rhombohedral Ni$_5$Sr (No. 166) by ML-r²SCAN => average volume per atom 14 Å³ per atom
orthorhombic AlO$_6$SnTa (No. 51) by ML-r2SCAN+rVV10 => average volume per atom 11 Å³ per atom
orthorhombic Ru$_2$Y$_6$Zn (No. 71) by ML-r²SCAN => average volume per atom 25 Å³ per atom
orthorhombic Si$_7$Ta$_3$Ti$_2$V$_2$Zn (No. 38) by ML-r²SCAN => average volume per atom 14 Å³ per atom